Machine-learning estimates, not calculations

ML-estimated HSE06 run on wurtzite GaN (P6₃mc), Zn_{Ga}-Ge_{Ga} complex finished: pair binding energy (energy released on pairing) for Ge_{Ga}[+] + Zn_{Ga}[-] ⇌ (Ge_{Ga}–Zn_{Ga})[0] = 0.52 eV
estimated HSE06 run on B1 MgO, In_{Mg}-C_{O} complex finished: pair binding energy (energy released on pairing) for n-type limit, EF = Ec = 1.47 eV
surrogate HSE06 run on h-BN, Mo_{B}-Ga_{B} complex finished: pair binding energy (energy released on pairing) for Ga_{B}[0] + Mo_{B}[0] ⇌ (Ga_{B}–Mo_{B})[0] = 0.48 eV
ML-estimated HSE06 run on β-Si₃N₄, Hf_{Si}-Ga_{N} complex (remark: shallow levels aren't counted) finished: double donor level (2+/+) above Ev = 1.42 eV
surrogate HSE06 run on hafnium oxide HfO₂ (Pca2₁), C_{O}-Be_{Hf} complex finished: pair binding energy (energy released on pairing) for n-type limit, EF = Ec = -0.68 eV
surrogate HSE06 run on monoclinic ZrO₂, Naᵢ-Ti_{Zr} complex (remark: shallow levels aren't counted) finished: acceptor level (0/-) above Ev = 4.84 eV
estimated HSE06 run on alpha-Al₂O₃ (R3̄c), Hf_{Al}-Be_{Al} complex finished: pair binding energy (energy released on pairing) for neutral defects = 6.43 eV
estimated HSE06 run on bixbyite In₂O₃, Ga_{In}-Ca_{In} complex (remark: shallow levels aren't counted) finished: acceptor level (0/-) above Ev = 0.9 eV
estimated HSE06 run on ordered crystalline InGaZnO₄ (P2/m), migration of the S interstitial, q=-2 finished: migration barrier = 1.13 eV
ML-estimated HSE06 run on HfZrO4 (Pc), In on Hf's site next to Se on O's site, an ordered alloy finished: pair binding energy (energy released on pairing) for EF = Ev + Eg/2 = 0.42 eV
estimated HSE06 run on cuprite Cu₂O (Pn3̄m), migration of the Al interstitial, q=+1 finished: migration barrier = 0.7 eV
surrogate HSE06 run on rhombohedral perovskite LaAlO₃, Ga_{La}-As_{O} complex finished: pair binding energy (energy released on pairing) for As_{O}[0] + Ga_{La}[0] ⇌ (As_{O}–Ga_{La})[0] = 1.32 eV
ML-HSE06 run on w-AlN, Cᵢ-Na_{Al} complex finished: pair binding energy (energy released on pairing) for Na_{Al}[-] + Cᵢ[+] ⇌ (Na_{Al}–Cᵢ)[0] = 3.07 eV
ML-predicted HSE06 run on alpha-quartz SiO₂, Hᵢ-V_{Si} complex finished: pair binding energy (energy released on pairing) for V_{Si}[2-] + Hᵢ[+] ⇌ (V_{Si}–Hᵢ)[-] = 4.68 eV
ML-predicted HSE06 run on rutile SnO₂ (P4₂/mnm), Ti_{Sn}-Hf_{Sn} complex finished: pair binding energy (energy released on pairing) for neutral defects = 0.14 eV
surrogate HSE06 run on 3C-SiC (F-43m), B on Si's site next to Ba on Si's site finished: pair binding energy (energy released on pairing) for B_{Si}[-] + Ba_{Si}[+] ⇌ (B_{Si}–Ba_{Si})[0] = 1.72 eV